ML estimates for real and hypothetical materials

With ML-r2SCAN meta-GGA, we obtain for the (210) orthorhombic CdHgSb₂Se₂ surface (space group Pna2₁, orthorhombic) an ionization energy of 5.13 eV. With ML-r2SCAN meta-GGA, we obtain for the (100) tetragonal Cs₃ZnBr₅ surface (space group I4/mcm, tetragonal) an ionization energy of 5.75 eV. With ML-DFT (PBEsol), we obtain for the (100) monoclinic MgGeO₃ surface (space group C2/m, monoclinic) an ionization energy of 7.27 eV. With ML-r2SCAN meta-GGA, we obtain for the (112) surface of SmNdO3 (space group Pnma) (remark: 4f levels left out) an ionization energy of 5.60 eV. With ML-r²SCAN+rVV10, we obtain for the (001) monoclinic SbGeSe₃ surface (space group P2₁/c, monoclinic) an ionization energy of 5.62 eV. Calculations on the (101) triclinic Rb₄PbO₄ surface (space group P-1, triclinic) with ML-r2SCAN meta-GGA yield an ionization energy of 3.29 eV. Calculations on the (101) monoclinic Ba₄Sr₂Ta₂O₁₃ surface (space group Pm, monoclinic) with ML-r2SCAN meta-GGA yield an ionization energy of 3.88 eV. With ML-r2SCAN meta-GGA, we obtain for the (11-20) rhombohedral Mg₄ZnS₅ surface (space group R3m, rhombohedral) an ionization energy of 6.46 eV. Calculations on the (111) surface of Re4Tc2S14O7 (space group C2) with ML-r2SCAN meta-GGA yield an ionization energy of 5.78 eV. Calculations on the (0001) rhombohedral ZnSnO₃ surface (space group R-3, rhombohedral) with ML-r²SCAN+U yield an ionization energy of 7.19 eV. Calculations on the (100) surface of TeBr2 (space group P-1) with ML-r²SCAN+rVV10 yield an ionization energy of 6.37 eV. Calculations on the (101) surface of Ca4SiN4 (space group P21/c) with ML-r²SCAN+rVV10 yield an ionization energy of 2.59 eV. Calculations on the (11-23) rhombohedral In₃O₃N surface (space group R3m, rhombohedral) with ML-r2SCAN meta-GGA yield an ionization energy of 5.60 eV. Calculations on the (001) monoclinic K₈Pb₃CdCl₁₆ surface (space group C2/m, monoclinic) with ML-r²SCAN+rVV10 yield an ionization energy of 6.39 eV. With ML-r2SCAN meta-GGA, we obtain for the (001) orthorhombic Cs₃NaGe₂Ga₂ surface (space group Pnma, orthorhombic) an ionization energy of 1.85 eV. With ML-r2SCAN meta-GGA, we obtain for the (010) monoclinic In₃GaN₄ surface (space group Cm, monoclinic) an ionization energy of 5.37 eV. Calculations on the (100) monoclinic CdNb₄O₁₁ surface (space group C2/m, monoclinic) with ML-r2SCAN meta-GGA yield an ionization energy of 7.15 eV. Calculations on the (110) surface of K5AgO2Se (space group P4/mmm) with ML-r2SCAN meta-GGA yield an ionization energy of 2.40 eV. With ML-r2SCAN meta-GGA, we obtain for the (010) delta-SrSiO₃ surface an ionization energy of 5.47 eV. Calculations on the (100) monoclinic La₂CO surface (space group P2₁/c, monoclinic) with ML-r2SCAN meta-GGA yield an ionization energy of 2.30 eV. Calculations on the (101) orthorhombic Ga₂SiO₅ surface (space group Pnnm, orthorhombic) with ML-r2SCAN meta-GGA yield an ionization energy of 7.73 eV. Calculations on the (100) surface of Bi2U4O15 (space group P21/c) with ML-r2SCAN meta-GGA yield an ionization energy of 6.46 eV. Calculations on the (201) orthorhombic Li₆PN surface (space group Cmme, orthorhombic) with ML-r²SCAN+rVV10 yield an ionization energy of 2.84 eV. Calculations on the (010) monoclinic Cd₂GaF₇ surface (space group C2/m, monoclinic) with ML-r2SCAN meta-GGA yield an ionization energy of 8.85 eV.